Estimates, from a fitted model

Each compound, then its ML-estimated formation enthalpy [eV/atom]
TiSiRh2 is -1.0
HfSc5 is -0.11
La2Zr3F18 is -4.1
Ti14Cu51 is -0.07
RbH3O2 is -1.3
ClF (chlorine monofluoride) is -0.50
Ba2Cu(VO4)2 is -2.6
Mn4Nb4CoO15 is -2.5
Ca2P2S7 is -1.1
LiI0.41Br0.59 is -1.6
MnGa2 is -0.19
CaAs7 is -0.29
GaH2CN3 is -0.19
ErOs2 is -0.31
F13Hf2Li5 is -3.7
RbPF6 (rubidium hexafluorophosphate) is -3.0
Rb2Pd3S4 is -0.80
Cu3.1Pt0.9 is -0.11
Lu0.6Sm0.4VO4 is -3.1
Nb5Fe3 is -0.07
Cs3LaDy3H15 is -0.52
Cs4HgBr6 is -1.7
GdFe12 is -0.01
Co2NiP is -0.44
Sm3TaS7 is -2.0
VCr2S4 is -1.0
La0.2Yb0.8H0.92I2 is -1.4
CeGaH6 is -0.28
TePF5 is -2.3
Rb2NaYBr6 is -2.1
Cs2Mo3S10 is -0.80
CeGe2O6 is -2.5